Estimates, from a fitted model

For each compound: ML-estimated high-frequency dielectric constant; ML-estimated volume per atom [Å³ per atom]; ML-estimated fundamental band gap [eV]
strontium calcium oxide Sr0.7Ca0.3O 3.47 16.05 5.9
Ba2GeO4 3.43 17.03 5.1
Ba0.0368Fe0.8832O 6.7 10.49 0.78
Si0.37Sn0.63Te 17.5 30.5 0.56
MnBi0.07Sb1.93Te4 30.3 30.4 0.17
zinc indium arsenide Zn3InAs3 (space group Pnma) 13.8 21.7 0.77
Pt6Pb3W6Br2O23 5.8 15.29 1.9
Ti3Nb4Ge3O22 4.79 12.36 3.3
GaP0.23Sb0.77 13.1 26.3 0.9
strontium beryllium antimonide SrBe2Sb2 10.5 23.3 0.75
YSb0.9Nb0.1O4 3.83 12.61 4.2
tin(II) metaphosphate 3.05 13.93 5.1
Cr2WS3O12 3.47 13.18 2.6
lead magnesium niobium oxide Pb1.83Mg0.27Nb1.73O6.39 5.7 13.95 3.5
KYSe4Ge 5.5 28.5 2.2
SrCuFeS3 7.5 20.8 0.9
antimony(V) sulfide 8.9 24.7 1.9
Sr6Zn3In2Te3S9 5.7 25.7 2.3
La6S4IN3 6.0 24.3 2.3
K2CaCdCl2O8 2.62 15.46 5.9
sodium potassium fluoride Na0.3K0.7F (space group Fm-3m) 1.84 16.99 10.5
K10Ge2O9 2.59 18.85 3.8
neodymium iron sulfide Nd2Fe2S5 10.2 19.85 0.9
RuSeCl2 8.2 21.3 1.0
zinc hafnium sulfide Zn0.985Hf0.015S 5.1 19.93 3.6
BaLuI3Br2 3.96 38.4 4.0
tin tungsten oxide Sn2WO4 5.8 16.66 2.0
NaGaSe2 5.4 24.2 2.9
bismuth tantalum oxide BiTaO3 (space group Pnma) 8.0 14.07 1.2
SnP2Se6 (space group R3) 8.6 26.1 1.6
nickel bismuth oxide NiBi2O4 5.4 14.70 2.5
titanium gallium thulium telluride TiGaTmTe5 13.1 28.5 0.21